Estimated by a model fitted to DFT

ML-HSE06 run on alpha-quartz GeO2 [P3121], Hf on Ge's site next to Mg on Ge's site finished: pairing energy for neutral defects (isolated defects minus complex) = 0.96 eV
estimated HSE06 run on HfSiO4 [I4_1/amd], V_Hf–Na_i pair finished: pairing energy for V_Hf^{4-} + Na_i^{+} → (V_Hf-Na_i)^{3-} (isolated defects minus complex) = 3.92 eV
ML-predicted HSE06 run on 4H-SiC [P63mc], Al on C's site next to interstitial Co finished: pairing energy for Al_C^{+} + Co_i^{+} → (Al_C-Co_i)^{2+} (isolated defects minus complex) = 0.93 eV
surrogate r2SCAN run on fluorite-type CaF2, migration of the bromine interstitial, singly negative finished: migration barrier = 0.88 eV
ML-predicted HSE06 run on wurtzite AlN, Mn_Al–Zr_Al pair finished: pairing energy for Mn_Al^{+} + Zr_Al^{+} → (Mn_Al-Zr_Al)^{2+} (isolated defects minus complex) = -0.34 eV
estimated r2SCAN run on hexagonal La2O3, migration of the arsenic interstitial, net charge +5 finished: migration barrier = 1.97 eV
ML-predicted HSE06 run on low quartz (SiO2), Li_i–Li_i pair finished: pairing energy for Li_i^{+} + Li_i^{+} → (Li_i-Li_i)^{2+} (isolated defects minus complex) = -1.17 eV
ML-HSE06 run on monoclinic ZrO2 [P2_1/c], Ca_Zr–Fe_Zr pair (remark: shallow levels aren't counted) finished: double acceptor level (2−/−) above E_v = 1.71 eV
surrogate HSE06 run on monoclinic HfO2, hafnium-vacancy-assisted migration of hafnium-site indium, net charge -5 finished: migration barrier = 2.37 eV
ML-HSE06 run on ZrHfO4 [Pc], Mn_Zr–V_O pair, an ordered alloy finished: pairing energy for Mn_Zr^{2+} + V_O^{2+} → (Mn_Zr-V_O)^{4+} (isolated defects minus complex) = 0.17 eV
ML-predicted HSE06 run on BN [F-43m], Ta on B's site next to interstitial O finished: pairing energy for Ta_B^{+} + O_i^{2-} → (Ta_B-O_i)^{-} (isolated defects minus complex) = 3.43 eV
ML-estimated HSE06 run on 2H-MoS2 [P6_3/mmc], Al_Mo–N_S pair finished: pairing energy for Al_Mo^{-} + N_S^{0} + h⁺ → (Al_Mo-N_S)^{0} (isolated defects minus complex) = 0.43 eV